Rough figures, taken from calculations and perturbed at random

We ran approximate HSE06 on an O–C defect pair (O_{i}–C_{Al}) in corundum (alumina) (remark: the host may rearrange around C_Al–O_i(+3)) and found that its transition level above valence band (+3/+2) is 0.92 eV. When an Y–F defect pair (Y_{Hf}–F_{O}) in baddeleyite-type hafnium oxide is calculated with approximate HSE06, the transition level above valence band (+1/0) is 0.03 eV. We ran approximate HSE06 on a F interstitial defect (F_{i}) in α-quartz silica (P3_221, trigonal) (remark: F_i can rearrange into a lower defect) and found that its transition level above valence band (0/-1) is 2.18 eV. When a Si–Si defect pair (Si_{C}–Si_{C}) in 4H-silicon carbide is calculated with approximate HSE06, the transition level above valence band (+1/0) is 0.47 eV. When Ti on Hf's site next to a vacancy of Si in HfSiO4 (I41/amd) is calculated with approximate HSE06 (remark: the host may rearrange around Ti_Hf–v_Si(+1); a lower state of Ti_Hf–v_Si(+1) may be missing; Ti_Hf–v_Si can rearrange into a lower defect), the transition level above valence band (+1/-1) is 2.01 eV. We ran approximate HSE06 on C on N's site in wurtzite GaN (P63mc) and found that its transition level above valence band (+1/0) is 0.47 eV.